compound  space group  method  hole effective mass mp* [m_e]
Cd2Al2Te5  #164  ML-r2SCAN  0.86
K2Li12Te7  #147  ML-r2SCAN  0.92
SrMg3S4  #72  ML-r2SCAN  1.05
TlHgInF6  Imma  ML-r2SCAN  5.6